Predictions of a model fitted to DFT (not simulated directly)

| crystal | method | remark | result |
|---|---|---|---|
| KTa0.5Sb0.5O3/BiScO3 on SrSnO3(001) | an ML model of a dielectric-dependent hybrid+SOC | this method failed a lab check | barrier height for electrons going from KTa₀.₅Sb₀.₅O₃ to BiScO₃ -0.18 eV |
| AgTaO₃/KNbO₃ interface, strained to LSAT (001) | an ML model of a dielectric-dependent hybrid+SOC | this method failed a lab check | barrier height for electrons going from AgTaO₃ to KNbO₃ -0.89 eV |
| β-AlGa₀.₇₅In₀.₂₅O₃/β-Ga₁.₇₅In₀.₂₅O₃ interface, strained to β-AlIn₀.₅Ga₀.₅O₃ (001) | an ML model of a dielectric-dependent hybrid+SOC | this method failed a lab check | barrier height for electrons going from β-AlIn₀.₂₅Ga₀.₇₅O₃ to β-In₀.₂₅Ga₁.₇₅O₃ -0.67 eV |
| NaNbO3/AgSbO3 on NdScO3(001) | an ML model of a dielectric-dependent hybrid+SOC | this method failed a lab check | barrier height for electrons going from NaNbO₃ to AgSbO₃ -1.52 eV |
| Ba0.5Pb0.5Hf0.5Sn0.5O3/SrHfO3 on BaSn0.5Ge0.5O3(001) | an ML model of a dielectric-dependent hybrid+SOC | this method failed a lab check | barrier height for electrons going from Ba₀.₅Pb₀.₅Hf₀.₅Sn₀.₅O₃ to SrHfO₃ 1.28 eV |
| β-Al₀.₅In₀.₂₅Ga₁.₂₅O₃/β-AlGa₀.₇₅In₀.₂₅O₃ interface, strained to β-In₀.₂₅Ga₁.₇₅O₃ (010) | an ML model of a dielectric-dependent hybrid+SOC | this method failed a lab check | barrier height for electrons going from β-Al₀.₅In₀.₂₅Ga₁.₂₅O₃ to β-AlIn₀.₂₅Ga₀.₇₅O₃ 0.38 eV |
| β-Ga2O3/β-Al1.25In0.5Ga0.25O3 on β-Al0.75In0.5Ga0.75O3(−201) | an ML model of a dielectric-dependent hybrid+SOC | this method failed a lab check | barrier height for electrons going from β-Ga₂O₃ to β-Al₁.₂₅In₀.₅Ga₀.₂₅O₃ 0.74 eV |
| CaSnO₃/Sr₀.₅Ba₀.₅GeO₃ interface, strained to La₀.₅Y₀.₅ScO₃ (001) | an ML model of a dielectric-dependent hybrid+SOC | this method failed a lab check | barrier height for electrons going from CaSnO₃ to Ba₀.₅Sr₀.₅GeO₃ -2.25 eV |
| K0.5Na0.5NbO3/PbHf0.75Ti0.25O3 on K0.5Ag0.5NbO3(001) | an ML model of a dielectric-dependent hybrid+SOC | this method failed a lab check | barrier height for electrons going from K₀.₅Na₀.₅NbO₃ to PbHf₀.₇₅Ti₀.₂₅O₃ 0.96 eV |
| La₀.₅Bi₀.₅Al₀.₂₅Sc₀.₇₅O₃/KTaO₃ interface, strained to KNbO₃ (001) | an ML model of a dielectric-dependent hybrid+SOC | this method failed a lab check | barrier height for electrons going from La₀.₅Bi₀.₅Al₀.₂₅Sc₀.₇₅O₃ to KTaO₃ -0.92 eV |
| β-In₀.₂₅Al₀.₇₅GaO₃/β-Ga₀.₅Al₁.₅O₃ interface, strained to β-Ga₂O₃ (2̄01) | an ML model of a dielectric-dependent hybrid+SOC | this method failed a lab check | barrier height for electrons going from β-Al₀.₇₅In₀.₂₅GaO₃ to β-Al₁.₅Ga₀.₅O₃ 0.67 eV |
| LaGa₀.₅Al₀.₅O₃/Pb₀.₅Ca₀.₅HfO₃ interface, strained to SrHfO₃ (001) | an ML model of a dielectric-dependent hybrid+SOC | this method failed a lab check | barrier height for electrons going from LaAl₀.₅Ga₀.₅O₃ to Ca₀.₅Pb₀.₅HfO₃ 0.08 eV |